Estimates, from a fitted model

# ML-estimated energy gap [electron volts]; ML-estimated total thermal conductivity [W/m·K]
Pb0.46Ba0.54S is 2.0, 0.9
SrTe2Cr2C is 0.62, 1.6
K5VSO2 (space group P4/mmm) is 1.5, 1.6
CsTe3ZnGa is 1.8, 0.9
Ca3CoTaS7 (space group I4/mmm) is 1.3, 0.9
Bi2Te0.11S2.89 is 1.1, 0.71
MgBr2·2H2O is 6.3, 1.6
Cs2SnBr0.3Cl5.7 is 4.4, 0.69
I0.2Ru0.8S1.95 is 1.2, 7.4
Cd0.13Hg0.87Se is 0.56, 0.75
GaH10C6Cl is 5.0, 1.9
CaAs2SO8 is 5.0, 2.4
Lu0.92PrSe3Y0.08 is 1.5, 1.0
In0.9Ga0.1N (space group F-43m, No. 216) is 1.1, 33
Be0.8Co0.2Al2O4 is 5.0, 11
YMnPO5 is 5.0, 2.7
BaSn1.98Ge0.02S3 is 1.8, 0.68
Sr1.5Ba0.5NiMoO6 is 2.1, 2.3
Ca1.8Sr0.2TeNiO6 (space group P2_1/c, No. 14) is 3.6, 2.5
In0.6SiBi0.4Te3 is 0.65, 0.56
Lu2CoSeO6 is 2.9, 2.1
H2AuC3SNO3 is 2.9, 1.7
Sr1.7Ca0.3MgRuO6 is 0.9, 2.8
C3Ga3.6Si0.4 is 1.9, 9